Crystal & Space group & Case & Theory & Remark & Result \\
\hline
CaS4O13 & C2/c, no. 15 & - & ML-r2SCAN & - & energy spacing of the two uppermost valence bands 0.001 eV \\
SrCaZn2AsP & P3m1, no. 156 & - & ML-r2SCAN & - & elastic stiffness constant C33 89 GPa \\
La4GaSn & P4/mmm, no. 123 & - & ML-r2SCAN & - & V/N 32.1 Å^3/atom \\
PdCoO2(01-12) on top of Nb2C(011) & - & - & ML-r2SCAN+rVV10 & - & contact potential difference Φ(PdCoO2) − Φ(Nb2C) 1.26 eV \\
LaZn on AlGaN2(000-1) & - & - & ML-r2SCAN with HSE06 band edges & this method failed a lab check & hole Schottky barrier 2.18 eV \\
Al4Cu4Ge3Bi4O22 & I-43d & neutral Bi vacancy, Bi-rich & ML-r2SCAN & - & formation energy before relaxation 8.4 eV \\
FrCsCdNiF6 & P21/c, no. 14 & - & ML-r2SCAN+U & - & maximum on-site magnetic moment 1.77 Bohr magnetons \\
Ca2Sn2AsP3 & C2 & Fe on Ca's site & ML-r2SCAN+rVV10 with HSE06 band edges & further charges may be stable & (0/-) CTL below the CBM 0.41 eV \\
Sr2Pb4In3Ge & P-4m2, no. 115 & - & ML-r2SCAN & - & Fermi-level density of states 0.353 per eV per atom \\
BeHfZrN3 & C2/m, no. 12 & - & ML-r2SCAN & - & cohesive energy 6.64 eV/atom \\
BaSrAg2P2 & P-3m1 & - & ML-HSE06 & - & estimated E_g^dir (with SOC) 0.99 eV \\
RaSc2F8 & C2/m, no. 12 & at 300 K & ML-r2SCAN & - & Λ_median of heat-carrying phonons 10.5 nm \\
Be4Zn5B11ClO24F2 & P-1 & - & ML-r2SCAN & - & m_dh* 8.1 mₑ \\
PdTe & R-3m & - & ML-r2SCAN+rVV10 & - & heat capacity per unit mass at constant volume and 298 K 0.207 J/(g K) \\
ZnZrNb2O8 & P2 & - & ML-r2SCAN & - & hole polaron binding energy 315 meV \\
Ti16V5C5N6 & I4/mmm, no. 139 & - & ML-r2SCAN & - & vibrational Helmholtz free energy at 600 K -33 meV atom⁻¹ \\
WNi2O3 & Cmmm, no. 65 & - & ML-r2SCAN & - & maximum local spin magnetic moment μ_spin within a sphere 1.12 Bohr magnetons \\
Ba2Au3Co & Pmm2, no. 25 & - & ML-r2SCAN & - & ρ·λ 36.8 ×10⁻¹⁶ Ω m² \\
IrPt & P-6m2, no. 187 & - & ML-r2SCAN & - & d ln μ/d ln V of the magnetic moment μ 7.10 \\
LaDyAl2O6 & R32, no. 155 & - & ML-HSE06 & - & linear birefringence 0.029 \\
Zn2Co4Ir3 & Pnma & - & ML-r2SCAN & - & maximum on-site magnetic moment 2.09 Bohr magnetons \\
Y2Ir2Al3 & C2/m & - & ML-r2SCAN & - & −ε′/ε″ (633 nm) 0.20 \\
BaFe2Si2 & I4/mmm, no. 139 & - & ML-r2SCAN & - & Debye temperature θ_D from the average phonon frequency 393 K \\
Sn0.0625Ge0.9375/Ga0.75In0.25P interface, strained to Si0.5Ge0.5 (001) & - & - & ML-HSE06 + spin-orbit coupling & - & estimated band gap E_g of Ge0.9375Sn0.0625 0.484 eV \\